Surrogate-model predictions

{"formula": "HfRu(110) (Pm3̄m) on Lu₂WO₆(001) (P2/c)", "xc": "ML-predicted r2SCAN+rVV10", "remark": "this method failed a lab check: work of separation", "work of separation [J m-2]": 2.5}
{"formula": "CaAgAs(0001) (P6̄2m) on CaZn₂P₂(0001) (P3̄m1)", "xc": "ML-predicted r2SCAN+rVV10", "work of separation [J m-2]": 0.8}
{"formula": "Cu(111) (Fm3̄m) on Bi₂OS₂(001) (P4/nmm)", "xc": "ML-predicted r2SCAN+rVV10", "remark": "this method failed a lab check: work of separation", "work of separation [J m-2]": 0.9}
{"formula": "ScAl₃(111) (Pm3̄m) on HfS₂(0001) (P3̄m1)", "xc": "ML-predicted r2SCAN+rVV10", "remark": "this method failed a lab check: work of separation", "work of separation [J m-2]": 0.7}
{"formula": "Sr₂B₂O₅(001) (P2₁/c) on YScO₃(100) (Pnma)", "xc": "ML-predicted r2SCAN+rVV10", "work of separation [J m-2]": 1.4}
{"formula": "RuB₂(001) (Pmmn) on VB₂(101̄2) (P6/mmm)", "xc": "ML-predicted r2SCAN+rVV10", "work of separation [J m-2]": 4.2}
{"formula": "Ag(100) (Fm3̄m) on B₁₃C₂(0001) (R3̄m)", "xc": "ML-predicted r2SCAN+rVV10", "work of separation [J m-2]": 2.2}
{"formula": "ScPtSb(110) (F4̄3m) on ScAuSn(110) (F4̄3m)", "xc": "ML-predicted r2SCAN+rVV10", "work of separation [J m-2]": 3.3}
{"formula": "RuAl(110) on PtCoO2(01−12) (delafossite structure)", "xc": "ML-predicted r2SCAN+rVV10", "remark": "this method has passed no lab check, and failed one on pairs that react", "work of separation [J m-2]": 3}
{"formula": "CuTe(001) (Pmmn) on Bi₂Te₃(0001) (R3̄m)", "xc": "ML-predicted r2SCAN+rVV10", "remark": "this method failed a lab check: work of separation", "work of separation [J m-2]": 0.3}
{"formula": "PaIr₃(100) (Pm3̄m) on TiC(100) (Fm3̄m)", "xc": "ML-predicted r2SCAN+rVV10", "work of separation [J m-2]": 3.3}
{"formula": "P63mc CdSe(10-10) on I222 Ag2BaSnS4(001)", "xc": "ML-predicted r2SCAN+rVV10", "work of separation [J m-2]": 0.5}